Surrogate-model predictions

surrogate r²SCAN+rVV10 gives I4/mcm Hf2Ge(101) on Fm-3m Cu(111) a work of separation of 3.18 J/m².
surrogate r²SCAN+rVV10 gives R-3m CaCN2(01-12) on Fd-3m Ca2Ta2O7(110) a work of separation of 0.9 J/m².
surrogate r²SCAN+rVV10 predicts that the PdSi (011) (Pnma)/Gd3GaO6 (110) (Cmc2_1) interface (remark: this method failed a lab check: work of separation) has a work of separation of 1.47 J/m².
surrogate r²SCAN+rVV10 predicts that the WB (112) (I4_1/amd)/VRh3 (100) (Pm-3m) interface has a work of separation of 5.12 J/m².
surrogate r²SCAN+rVV10 gives the ErMg (111) (Pm-3m)/ThSe2 (100) (Pnma) interface (remark: this method failed a lab check: work of separation) a work of separation of 2.02 J/m².
surrogate r²SCAN+rVV10 gives the RbTmS2 (0001) (R-3m)/NaLuS2 (0001) (R-3m) interface a work of separation of 1.33 J/m².
surrogate r²SCAN+rVV10 gives the Ag (111)–Sn-ended 211 MAX-structured Ti2SnC (0001) interface (remark: this method has passed no lab check, and failed one on pairs that react) a work of separation of 1.77 J/m².
surrogate r²SCAN+rVV10 gives the CuAu3 (111) (Pm-3m)/SrN2O6 (111) (Pa-3) interface (remark: this method failed a lab check: work of separation) a work of separation of 0.33 J/m².
surrogate r²SCAN+rVV10 predicts that the TiB2 (0001) (P6/mmm)/ThP (100) (Fm-3m) interface has a work of separation of 3.04 J/m².
surrogate r²SCAN+rVV10 gives the ScAl3 (110) (Pm-3m)/Zr3AlN (021) (Cmcm) interface a work of separation of 2.86 J/m².
surrogate r²SCAN+rVV10 gives the MoS2 (0001) (P6_3/mmc)/CaSnO3 (0001) (R-3) interface a work of separation of 0.45 J/m².
surrogate r²SCAN+rVV10 predicts that the LaRu2 (100) (Fd-3m)/Ni3Sn4 (001) (C2/m) interface has a work of separation of 2.7 J/m².
surrogate r²SCAN+rVV10 gives Pm-3m VRh3(100) on Pm-3m YAg(111) a work of separation of 3.27 J/m².
surrogate r²SCAN+rVV10 predicts that the HfSi (001) (Pnma)/ZnS (0001)A (P6_3mc) [4H polytype] interface (remark: this method failed a lab check: work of separation) has a work of separation of 1.62 J/m².
surrogate r²SCAN+rVV10 gives the InSe (0001) (P-6m2)/SrGa2Te4 (010) (Cccm) interface a work of separation of 0.27 J/m².
surrogate r²SCAN+rVV10 predicts that the PaN (100) (Fm-3m)/Mo2C (111) (Pbcn) interface has a work of separation of 3.55 J/m².
surrogate r²SCAN+rVV10 predicts that the Er (10-10) (P6_3/mmc)/RbN3 (112) (I4/mcm) interface (remark: this method failed a lab check: work of separation) has a work of separation of 1.39 J/m².
surrogate r²SCAN+rVV10 predicts that Cmcm NbB(010) on Cmcm ZrSi2(021) has a work of separation of 4.15 J/m².
surrogate r²SCAN+rVV10 gives the Pd4S (001) (P-42_1c)/KBr (100) (Fm-3m) interface (remark: this method failed a lab check: work of separation) a work of separation of 0.64 J/m².
surrogate r²SCAN+rVV10 predicts that I4/mcm W5Si3(110) on F-43m GaSb(110) (remark: this method failed a lab check: work of separation) has a work of separation of 2.27 J/m².
surrogate r²SCAN+rVV10 predicts that Pm-3m SrMg(111) on P63/mmc Na3As(0001) (remark: this method failed a lab check: work of separation) has a work of separation of 0.67 J/m².
surrogate r²SCAN+rVV10 gives the MoP (10-11) (P-6m2)/YAg (110) (Pm-3m) interface a work of separation of 3 J/m².
surrogate r²SCAN+rVV10 predicts that the ZrTe (10-11) (P-6m2)/YPd3 (111) (Pm-3m) interface has a work of separation of 2.73 J/m².
surrogate r²SCAN+rVV10 predicts that the Cu3Sn (021) (Pmmn)/HfB2 (10-11) (P6/mmm) interface has a work of separation of 2.84 J/m².